# A fitted model's guesses for real and hypothetical materials (not simulated directly)

According to ML-DFT-r2SCAN, BaNaZn3H2Pd4 (Cm, monoclinic) has a predicted bandgap energy of 0.00 eV.
According to ML-r2SCAN+U+rVV10, Cs2MoO2Cl4 (I4/mmm) has a predicted bandgap energy of 2.52 eV.
According to ML-r2SCAN+U+rVV10, Rb3Mn8In4Ga9Cl36 (P-4) has a predicted bandgap energy of 3.26 eV.
According to ML-r2SCAN+rVV10, C32H28Ag2F2Mn2O4 (P-1, triclinic) has a predicted bandgap energy of 2.42 eV.
According to ML-DFT-r2SCAN, Ca4ScCu5 (Immm, orthorhombic) has a predicted bandgap energy of 0.00 eV.
According to ML-r2SCAN+rVV10, Ba11Hf5S23 (P-1) has a predicted bandgap energy of 0.93 eV.
At the ML-DFT-r2SCAN level, MgGa2TeO6 (C2/c, monoclinic) shows a predicted bandgap energy of 3.42 eV.
According to ML-r2SCAN+rVV10, CoH16RuC16IN4 (Pmm2, orthorhombic) has a predicted bandgap energy of 1.59 eV.
At the ML-DFT-r2SCAN level, MgTi5S10 (P-1, triclinic) shows a predicted bandgap energy of 0.00 eV.
At the ML-DFT-PBEsol level, Y6GaSi2 (Immm, orthorhombic) shows a predicted bandgap energy of 0.00 eV.
At the ML-DFT-PBEsol level, BaCdB2O5 (C2, monoclinic) shows a predicted bandgap energy of 2.90 eV.
According to ML-DFT-r2SCAN, RbF (P63/mmc, hexagonal) has a predicted bandgap energy of 6.29 eV.
At the ML-DFT-r2SCAN level, Co3N (P63/mcm, hexagonal) shows a predicted bandgap energy of 0.00 eV.
According to ML-r2SCAN+U, BaSr2FeO5 (Immm) has a predicted bandgap energy of 0.00 eV.
According to ML-DFT-r2SCAN, Ba3Ga4Au2O6 (P-1, triclinic) has a predicted bandgap energy of 0.22 eV.
At the ML-r2SCAN+rVV10 level, Ca5GeBr12 (C2/m, monoclinic) shows a predicted bandgap energy of 3.89 eV.